Estimates for ideal, clean interfaces

| Compound | Theory | Remark | W_sep [J m⁻²] |
|---|---|---|---|
| I4/mmm Mn3Ga(001) on R-3m SrCN2(01-12) | ML-estimated r2SCAN+rVV10 | this method failed a lab check: work of separation | 0.7 |
| tetragonal YSi₂(001) on a cubic Co₂FeAl(110) substrate | ML-estimated r2SCAN+rVV10 | - | 3.08 |
| I4/mmm VNi3(001) on P63mc MgTe(11-20) | ML-estimated r2SCAN+rVV10 | this method failed a lab check: work of separation | 1.53 |
| Sr₂TiO₄(001) (K2NiF4 structure)/La(001) interface | ML-estimated r2SCAN+rVV10 | this method failed a lab check: a work of adhesion's change between two substrates | 1.17 |
| tetragonal TaRu(110) on a rhombohedral Al₄C₃(0001) substrate | ML-estimated r2SCAN+rVV10 | this method failed a lab check: work of separation | 2.46 |
| orthorhombic Hf₃AlN(010) on a cubic NaI(100) substrate | ML-estimated r2SCAN+rVV10 | this method failed a lab check: work of separation | 0.91 |
| SiO₂(110) (rutile structure)/Ru(0001) interface | ML-estimated r2SCAN+rVV10 | this method failed a lab check: a work of adhesion's change between two substrates | 1.18 |
| cubic ZrMo₂(110) on an orthorhombic Si₂N₂O(100) substrate | ML-estimated r2SCAN+rVV10 | this method failed a lab check: work of separation | 3.69 |
| Pm-3m Sc3InN(110) on P6/mmm HfB2(10-11) | ML-estimated r2SCAN+rVV10 | - | 2.59 |
| monoclinic TaTe₂(201̄) on a rhombohedral LaAlO₃(0001) substrate | ML-estimated r2SCAN+rVV10 | this method failed a lab check: work of separation | 0.39 |
| YTaO₄(010) (M′-fergusonite structure)/K(110) interface | ML-estimated r2SCAN+rVV10 | this method failed a lab check: a work of adhesion's change between two substrates | 0.64 |
| hexagonal Co(0001) on a rhombohedral Ni₃C(011̄2) substrate | ML-estimated r2SCAN+rVV10 | - | 3.69 |
| tetragonal Hf₅Te₄(110) on a trigonal CaZn₂P₂(101̄1) substrate | ML-estimated r2SCAN+rVV10 | this method failed a lab check: work of separation | 0.86 |
| cubic VN(100) on a cubic CoSi₂(111) substrate | ML-estimated r2SCAN+rVV10 | - | 1.5 |
| P63/mmc NbSe2(0001) on Pnnm RuSb2(110) | ML-estimated r2SCAN+rVV10 | this method failed a lab check: work of separation | 0.53 |
| cubic TiTc(110) on a hexagonal BN(0001) substrate | ML-estimated r2SCAN+rVV10 | this method failed a lab check: work of separation | 1.25 |
| I41/amd Sn(110) on I4/mmm ZrAl3(001) | ML-estimated r2SCAN+rVV10 | - | 1.74 |
| cubic ThN(100) on an orthorhombic WTe₂(001) substrate | ML-estimated r2SCAN+rVV10 | - | 1.24 |
| TaN(101̄0) (P6̄m2) on a cubic Ca(100) substrate | ML-estimated r2SCAN+rVV10 | - | 2.11 |
| cubic ScS(100) on a rhombohedral Ge₄As₂Te₇(0001) substrate | ML-estimated r2SCAN+rVV10 | this method failed a lab check: work of separation | 0.77 |
| rhombohedral Ca₂AsI(101̄4) on an orthorhombic CuSbS₂(001) substrate | ML-estimated r2SCAN+rVV10 | - | 0.68 |
| cubic Au(100) on a tetragonal PdSe(001) substrate | ML-estimated r2SCAN+rVV10 | this method failed a lab check: work of separation | 1.72 |
| monoclinic Pt₃Si(101̄) on a tetragonal CuGaSe₂(110) substrate | ML-estimated r2SCAN+rVV10 | this method failed a lab check: work of separation | 1.43 |
| Tl(0001) on C-ended Ti3AlC(001) (antiperovskite structure) | ML-estimated r2SCAN+rVV10 | this method has passed no lab check, and failed one on pairs that react | 1.5 |